Surrogate-model predictions

We ran ML-DFT-HSE06 on Lu on Hf's site next to N on O's site in monoclinic HfO2 (space group P21/c) (remark: shallow levels aren't counted) and found that its charge-state transition level (3+/2+) referenced to the VBM is 1.52 eV.